| compound | space group | case | theory | remark | result |
|---|---|---|---|---|---|
| β-(Al$_x$In$_{1-x}$)$_2$O$_3$ (x = 0.75)/β-Al$_{0.25}$In$_{0.5}$Ga$_{1.25}$O$_3$ heterojunction on a (−201) β-Al$_{0.25}$Ga$_{1.75}$O$_3$ substrate | - | - | an ML model of a dielectric-dependent hybrid with spin–orbit coupling | this method failed a lab check | ΔE$_c$ (β-Al$_{0.25}$In$_{0.5}$Ga$_{1.25}$O$_3$ relative to β-Al$_{1.5}$In$_{0.5}$O$_3$) -1.04 eV |
| Rb3PaSn2Te6 | P-1 | - | ML-r2SCAN+rVV10 | - | hole eff. mass 1.16 m_e |
| Ce(001) on ZrO2(100) (polar orthorhombic hafnia structure) | - | - | ML-r2SCAN+rVV10 with HSE06 band edges | - | barrier height Φ$_{Bn}$ 0.98 eV |
| Sr$_2$HfSe$_4$ | Pbam, orthorhombic | - | ML-r2SCAN and r2SCAN+rVV10 | - | clamped-ion dielectric permittivity ε(∞) 6.41 |
| Zn(0001) coating on HfO$_2$(100) (polar orthorhombic hafnia type) | - | - | ML-r2SCAN+rVV10 | this method failed a lab check | separation work 0.53 J m-2 |
| film of Ca$_3$Au on InGaP$_2$(001) | - | - | ML-DFT (r2SCAN) | - | interface energy per unit area -1.59 J m-2 |
| SrSc$_2$S$_4$ | Pnma, orthorhombic | Zr on the Sc site | ML-DD-RSH-CAM | further charges may be stable | charge-state transition level (+/0) referenced to the VBM 2.44 eV |
| amorphous Al$_{67}$Ca$_3$W$_{30}$ alloy | - | - | ML-DFT (r2SCAN) | a learned potential made the glass | mass density 7.61 g/cc |
| WN$_2$H$_2$ | P-3m1, trigonal | (10-12) facet | ML-RPBE | - | DFT-RPBE adsorption energy E$_{ads}$ of H -0.06 eV |
| CuAl3O2N2 | P-3m1 | - | ML-r2SCAN+rVV10 | - | heat of formation -2.04 eV per atom |
| BaF$_2$(111)/CaMg$_2$N$_2$(0001) | - | - | ML-r2SCAN+rVV10 with HSE06 band edges | - | ΔE$_v$ (BaF$_2$ relative to CaMg$_2$N$_2$) -6.18 eV |
| Ti$_8$CdN$_8$ | P4$_2$/nmc, tetragonal | - | ML-DFT (r2SCAN) | without LO-TO splitting | top zone-centre optical mode 666 cm^-1 |
| Ca0.5Pb0.5HfO3/NaTaO3 on NaTaO3(001) | - | - | an ML model of a dielectric-dependent hybrid with spin–orbit coupling | this method failed a lab check | ΔE$_c$ (NaTaO$_3$ relative to Ca$_{0.5}$Pb$_{0.5}$HfO$_3$) -1.24 eV |
| CaPbFeGaO5 | P-1 | - | ML-r2SCAN+U | - | electron band mass 8.9 m_e |
| HoLuTcH$_6$ | F-43m, cubic | - | ML-DFT (r2SCAN) | - | modulus of rigidity (G) 53 GPa |
| LaHfMg$_6$Ti$_{15}$Mn$_3$ | Pccm, orthorhombic | (010) facet | ML-DFT (r2SCAN) | - | E$_{surf}$ 1.29 J m-2 |
| Zr$_4$PdGe | P4/mcc, tetragonal | (111) facet | ML-DFT (r2SCAN) | - | WF 3.68 eV |
| Cr$_2$Ti$_5$O$_{13}$ | P-1, triclinic | - | ML-r2SCAN+U | - | hole eff. mass 13.7 m_e |
| a-SiO$_2$-La$_2$O$_3$-Y$_2$O$_3$ (26.8 mol% La$_2$O$_3$ and 3.9 mol% Y$_2$O$_3$, balance SiO$_2$) | - | - | an ML model of a learned potential | - | mass density 4.33 g/cc |
| BaCa$_6$Pd$_3$O$_{12}$ | C2, monoclinic | - | ML-DFT (r2SCAN) | - | heat of formation -2.28 eV per atom |
| Ba2La2Al6CuRh | P63/mmc | (10-12) surface | ML-DFT (r2SCAN) | - | E$_{surf}$ 0.90 J m-2 |
| Re(0001) coating on rutile-type SnO$_2$(110) | - | - | ML-r2SCAN+rVV10 with HSE06 band edges | - | barrier height Φ$_{Bn}$ -0.14 eV |
| Nb$_2$Si$_8$BiMo | Pmmm, orthorhombic | - | ML-DFT (r2SCAN) | - | bulk modulus K 153 GPa |
| GaIr gate electrode on amorphous Al$_2$O$_3$ | - | - | ML-DFT (r2SCAN) | a learned potential made the glass | unrelaxed W$_{sep}$ 1.07 J m-2 |
| ZnInON | Pca2$_1$, orthorhombic | - | ML-DFT (r2SCAN) | - | hole eff. mass 1.42 m_e |
| RbHgF$_6$ | R-3, rhombohedral | - | ML-DFT (r2SCAN) | - | total (electronic + ionic) dielectric constant 7.0 |
| Co$_3$AsO$_8$ | C2/m, monoclinic | Co vacancy hopping, ion charge: 2, path: the easiest | ML-r2SCAN+U on a learned potential's paths | - | migration barrier 2.44 eV |
| KNbO$_3$/K$_{0.5}$Ag$_{0.5}$Ta$_{0.75}$Nb$_{0.25}$O$_3$ heterojunction on a (001) BiScO$_3$ substrate | - | - | an ML model of a dielectric-dependent hybrid with spin–orbit coupling | this method failed a lab check | ΔE$_c$ (K$_{0.5}$Ag$_{0.5}$Ta$_{0.75}$Nb$_{0.25}$O$_3$ relative to KNbO$_3$) 0.43 eV |
| a-Ta$_2$O$_5$-PbO (34.2 mol% Ta$_2$O$_5$, balance PbO) | - | - | ML-r2SCAN+rVV10 | a learned potential made the glass | energy of formation -2.44 eV per atom |
| CaIn gate electrode on amorphous SiO$_2$ | - | - | ML-DFT (r2SCAN) | a learned potential made the glass; this method failed a lab check | EWF 3.07 eV |
| MgRu8Ga23 | C2/m | (31-6) surface | ML-DFT (r2SCAN) | - | WF 4.30 eV |
| RuHf | P2$_1$3, cubic | (100) facet | ML-RPBE | - | DFT-RPBE adsorption energy E$_{ads}$ of H -0.66 eV |